# Values estimated by a neural network for known or invented materials

With ML-HSE06 + spin-orbit coupling, we obtain for the interface of AlAs0.0625P0.6875Sb0.25 with Al0.3125Ga0.6875As0.875Sb0.125, (110) orientation, at the in-plane lattice constant of GaAs (remark: this method failed a lab check) a hole barrier from AlAs0.0625P0.6875Sb0.25 into Al0.3125Ga0.6875As0.875Sb0.125 of -0.42 eV. Calculations on the ClCsPb26Se26(101) surface (Cm, #8) with ML-r2SCAN yield a surface energy γ of 0.23 J/m^2.